{"compound": "Ba(ClO4)2", "space_group": "Fddd", "method": "ML-r2SCAN", "r2SCAN high-frequency relative permittivity": 2.47}
{"compound": "ThFe4P12", "space_group": "Im-3", "method": "ML-r2SCAN+U and HSE06", "high-frequency dielectric constant": 17.1}
{"compound": "MnSi₄P₅", "space_group": "P1", "method": "ML-HSE06", "high-frequency dielectric constant": 16.2}
{"compound": "MnCrO₃", "space_group": "Pnma", "method": "ML-HSE06", "high-frequency dielectric constant": 6.28}
{"compound": "C14H10N6", "space_group": "P-1", "method": "ML-r2SCAN", "high-frequency dielectric constant": 3.00}
{"compound": "HfNa₂K₂SiO₁₂", "space_group": "P2₁", "method": "ML-r2SCAN and r2SCAN+rVV10", "high-frequency dielectric constant": 2.54}
{"compound": "Au₃LuO₆", "space_group": "P3₁21", "method": "ML-r2SCAN", "r2SCAN high-frequency relative permittivity": 6.41}
{"compound": "AgTiTa₅C₂O₁₉", "space_group": "C2/c", "method": "ML-HSE06", "high-frequency dielectric constant": 4.37}
{"compound": "V3Zn4Ni3O16", "space_group": "P-1", "method": "ML-HSE06", "high-frequency dielectric constant": 5.26}
{"compound": "Al₂GaSrLiN₄", "space_group": "P1̄", "method": "ML-r2SCAN", "r2SCAN high-frequency relative permittivity": 4.81}
{"compound": "CuAsS", "space_group": "P2₁/c", "method": "ML-r2SCAN", "high-frequency dielectric constant": 14.5}
{"compound": "Cs6NbSb3", "space_group": "P21/m", "method": "ML-r2SCAN", "r2SCAN high-frequency relative permittivity": 7.09}
{"compound": "Zn24PaV15O64", "space_group": "Cm", "method": "ML-HSE06", "high-frequency dielectric constant": 3.93}
{"compound": "Cs2PbO3", "space_group": "Cmc21", "method": "ML-r2SCANh", "high-frequency dielectric constant": 3.43}
{"compound": "BeLuRbS₃", "space_group": "Cmcm", "method": "ML-r2SCANh", "high-frequency dielectric constant": 4.19}
{"compound": "WFe₂ZrNa₄O₁₀", "space_group": "Cc", "method": "ML-HSE06", "high-frequency dielectric constant": 4.00}
{"compound": "NiFeO3", "space_group": "R3", "method": "ML-HSE06", "high-frequency dielectric constant": 9.8}
{"compound": "NiNaPO₄", "space_group": "Pnma", "method": "ML-r2SCAN+U and HSE06", "high-frequency dielectric constant": 2.85}
{"compound": "Cu₆AlNaSe₂S₃", "space_group": "C2", "method": "ML-HSE06", "high-frequency dielectric constant": 6.77}
{"compound": "Cr₂Ba₃O₈", "space_group": "C2", "method": "ML-HSE06", "high-frequency dielectric constant": 3.70}
{"compound": "PdCsPS₄", "space_group": "I4/mcm", "method": "ML-r2SCAN and r2SCAN+rVV10", "high-frequency dielectric constant": 4.03}
{"compound": "Zn₂Sr₃O₈", "space_group": "P1", "method": "ML-HSE06", "high-frequency dielectric constant": 3.16}
{"compound": "FeVSrRbGeF₁₀", "space_group": "P2", "method": "ML-r2SCAN+U+rVV10 and HSE06", "high-frequency dielectric constant": 2.29}
{"compound": "La₂OSeF₂", "space_group": "P6₃/m", "method": "ML-r2SCAN", "high-frequency dielectric constant": 4.51}